Estimated by a model fitted to DFT

When the (La_Ge–S_Ge) defect complex in zinc blende GeSi (atomically ordered alloy) is calculated with ML-HSE, the complex binding energy (La_Ge′ + S_Ge× ⇌ (La_Ge-S_Ge)′, positive = bound) is 0.73 eV.
We ran ML-estimated r²SCAN on silver interstitial migration in θ-Al₂O₃ (neutral charge state) and found that its migration barrier is 0.17 eV.
When Hf on O's site next to Li on Hf's site in HfO2 (Pca21) is calculated with surrogate HSE, the complex binding energy (Hf_O′′ + Li_Hf′′′ ⇌ (Hf_O-Li_Hf)′′′′′, positive = bound) is 0.2 eV.
When the (C_Si–Clᵢ) defect complex in 4H-CSi is calculated with surrogate HSE, the complex binding energy (C_Si× + Clᵢ• ⇌ (C_Si-Clᵢ)•, positive = bound) is 1.52 eV.
We ran ML-estimated HSE on the (Sr_Zr–Zn_Zr) defect complex in baddeleyite (O₂Zr) (remark: shallow levels aren't counted) and found that its (0/-) level relative to the valence band maximum is 1.11 eV.
We ran surrogate r²SCAN on bromine interstitial migration in wurtzite OZn (3+ charge state) and found that its migration barrier is 0.95 eV.
We ran ML-predicted HSE on the (V_N–Niᵢ) defect complex in wurtzite AlN and found that its complex binding energy (p-type limit, EF = Ev, positive = bound) is -2.02 eV.
We ran ML-predicted r²SCAN on boron interstitial migration in α-quartz GeO₂ (3+ charge state) and found that its migration barrier is 0.75 eV.